| compound | theory | remark | predicted Tauc band gap [eV] |
|---|---|---|---|
| a-Se41Ge33Te26 | ML-r2SCAN with HSE06's shift | a learned potential made the glass; this method failed a lab check | 0.95 |